Estimates, from a fitted model

Table. ML-estimated refractive index n.
LiZnF3, 1.47
GePb<sub>2</sub>Cl<sub>2</sub>O<sub>3</sub>, 2.07
HgTaNaF<sub>7</sub>, 1.50
MnNi<sub>7</sub>TeMo<sub>9</sub>O<sub>30</sub>, 2.37
olivine-type MgCaGeO<sub>4</sub>, 1.69
N<sub>2</sub>H<sub>8</sub>PdBr<sub>4</sub>, 1.88
Rb3Yb(PO4)2, 1.60
LiCO, 1.66
La2TiO4(CO3), 2.02
CuZr<sub>2</sub>BaO<sub>6</sub> (P2<sub>1</sub>/m), 2.12
Li<sub>5</sub>PO<sub>5</sub>, 1.58
KTlSn4N4, 3.04
Rb<sub>2</sub>CaTe<sub>2</sub>S<sub>8</sub>, 2.37
Ni<sub>3</sub>SrO<sub>4</sub>, 2.21
SnMgP<sub>2</sub>, 2.92
H4IP, 1.87
Ba3Fe2Ge3S12, 2.27
Pb0.552Cd0.1365Mg0.1365Sr0.175F2 (Fm-3m), 1.67
FeMoO7P, 1.87
Cs3NaFeBr6, 1.70
CeK<sub>2</sub>F<sub>6</sub>, 1.48
NaHfF<sub>5</sub>, 1.40
Fe<sub>4</sub>H<sub>12</sub>N<sub>3</sub>F<sub>11</sub>, 1.47
Ga<sub>1.57</sub>Sb<sub>0.43</sub>Te<sub>0.3</sub>, 3.76
Y<sub>0.1</sub>Yb<sub>0.9</sub>F<sub>3</sub>, 1.52
CuAl<sub>3</sub>F<sub>11</sub>, 1.39
In12GeW2Se25, 2.93
HgCaO<sub>2</sub>, 1.99
Ga2Ti3Ag2O10, 2.25
ZnC<sub>2</sub>O<sub>2</sub>, 1.79
tetragonal (NH4)2PdI4 (P4/mmm), 2.12
Cs3PbC2ClO6, 1.70